Machine-learning estimates, not calculations

| compound | space group | case | functional | remark | result |
|---|---|---|---|---|---|
| zinc-blende SiGe | - | C at a site normally held by Si and interstitial C side by side, an ordered alloy | ML-predicted HSE06 | shallow levels aren't counted | ε(+1/0) above the valence band maximum 0.05 eV |
| wurtzite ZnO | - | complex of Fe at an interstitial site and the Ge_Zn substitutional defect at nearest-neighbour separation | ML-predicted HSE06 | - | neutral complex dissociation energy 0.51 eV |
| zinc-blende ZnS | F-43m | Na_i interstitial beside Hf in place of one Zn atom | ML-HSE06 | shallow levels aren't counted | +3/+2 level below the conduction band minimum 1.39 eV |
| low quartz (SiO2) | - | one N atom in an interstitial position and C substituting for Si side by side | ML-predicted HSE06 | - | binding energy (positive if they attract) (C_Si(0) + N_i(+1) → C_Si–N_i(+1)) 1.87 eV |
| zinc-blende BAs | - | N occupying one As site directly beside the As vacancy | estimated HSE06 | shallow levels aren't counted | transition level for 0/-1 relative to the VBM 1.14 eV |
| tetragonal ZrO2 | - | Au interstitial in the -1 charge state | ML-r2SCAN | - | kinetic barrier to long-range diffusion 1.32 eV |
| β-Ga2O3 | - | nearest-neighbor pair of Mg replacing a Ga atom and substitutional Ca on the Ga sublattice | ML-estimated HSE06 | - | binding energy of the pair in charge state -2 -0.47 eV |
| SiC | P63mc | vacancy-mediated N diffusion, 4H, on Si's site, paired with a vacancy of Si, charge +3 | ML-estimated r2SCAN | - | diffusion barrier 6.53 eV |
| NiSi | - | Li substituting Si and migrating via a Si vacancy, orthorhombic | ML-estimated r2SCAN | - | activation energy for migration 1.56 eV |
| InGaZnO4 | P2/m | single Nb atom replacing In directly beside the Mg_Zn substitutional defect, an ordered alloy | estimated HSE06 | - | binding energy for Mg_Zn(0) + Nb_In(+2) → Mg_Zn–Nb_In(+2) 0.06 eV |
| Sc2O3 | Ia-3 | +2 state of W_int, bixbyite | ML-r2SCAN | - | migration barrier 2.34 eV |
| h-BN | - | Cl atom at an interstitial site beside Mg on the B site | estimated HSE06 | shallow levels aren't counted | energy of the +1/0 transition above the valence band top 1.09 eV |
| cuprite Cu2O | - | K atom occupying a Cu site next to a Be_i interstitial | ML-HSE06 | - | complex binding energy for total charge 0 0.09 eV |
| B1 MgO | - | substitutional Li on the Mg site and C occupying one Mg site on neighbouring sites | surrogate HSE06 | - | binding energy in the neutral charge state 4.65 eV |
| tetragonal SrTiO3 | I4/mcm | C_i defect with Si occupying one O site as its nearest neighbour | ML-estimated HSE06 | shallow levels aren't counted | (+6/+4) level measured from the valence band maximum 1.95 eV |
| TiC | Fm-3m | Cr_C with a neighbouring V_C, rock-salt | ML-r2SCAN | - | diffusion barrier 4.59 eV |
| bixbyite In2O3 | Ia-3 | Re on In's site next to a vacancy of O | ML-estimated HSE06 | - | binding energy associated with Re_In(+1) + v_O(+2) → Re_In–v_O(+3) -0.48 eV |
| monoclinic HfO2 | - | extra Cr atom between lattice sites in the first coordination shell of one S atom in place of a host O atom | ML-predicted HSE06 | shallow levels aren't counted | transition level above valence band (+2/+1) 2.88 eV |
| diamond | - | complex of substitutional iodine on the carbon sublattice and a copper interstitial | ML-predicted HSE06 | shallow levels aren't counted | position of the 0/-1 level above the VBM 4.74 eV |
| anatase TiO2 | - | F_i-Li_i pair | ML-predicted HSE06 | shallow levels aren't counted | transition level above valence band (+2/+1) 0.72 eV |
| rutile SnO2 | - | substitutional Si on the O site directly beside the In_Sn substitutional defect | ML-estimated HSE06 | - | charge-neutral pair binding energy 2.68 eV |
| zinc-blende GaAs | - | 1NN complex of a single N interstitial with La at a site normally held by Ga | ML-estimated HSE06 | - | energy released by the reaction La_Ga(0) + N_i(+1) → La_Ga–N_i(+1) 0.38 eV |
| orthorhombic Si2N2O | - | Bi atom at an interstitial site in charge state -1 | ML-predicted HSE06 | - | activation energy for migration 0.99 eV |
| WSe2 | - | Fe in interstitial configuration in the 0 charge state, bulk 2H | surrogate HSE06 | - | migration energy 1.08 eV |
| beta-Si3N4 | P63/m | complex of As at a Si site and interstitial O | ML-HSE06 | shallow levels aren't counted | 0/-1 level, VBM-referenced 1.53 eV |
| α-Al2O3 | - | complex of Mn in place of one Al atom and substitutional Sb on the Al sublattice | ML-predicted HSE06 | - | charge-conserving binding energy for Mn_Al(-1) + Sb_Al(0) → Mn_Al–Sb_Al(-1) 0.31 eV |
| wurtzite GaN | - | nearest-neighbor pair of substitutional Mn on the Ga sublattice and K at a Ga site | surrogate HSE06 | - | fixed-charge binding energy (q = +1) 1.13 eV |
| wurtzite BeO | - | nearest-neighbour pair of Ge occupying one Be site and one S atom in place of a host O atom | estimated HSE06 | shallow levels aren't counted | energy of the -2/-4 transition above the valence band top 9.44 eV |
| Hf0.5Zr0.5O2 in hafnia's polar orthorhombic form, with Hf and Zr in alternate (001) planes | - | La_Zr-Sc_Zr pair | ML-HSE06 | shallow levels aren't counted | E(0/-2) − E_VBM 1.28 eV |
| CaF2 | Fm-3m | Na_Ca-P_F complex | estimated HSE06 | - | pair binding energy (Na_Ca(-1) + P_F(-1) → Na_Ca–P_F(-2)) -0.22 eV |
| rock-salt ZrN | - | substitutional Cr on the N sublattice diffusing with a N vacancy | ML-estimated r2SCAN | - | rate-limiting migration barrier 3.76 eV |
| germanium | - | extra, interstitial Li atom beside a P atom occupying a Ge site | ML-HSE06 | - | neutral complex dissociation energy 0.02 eV |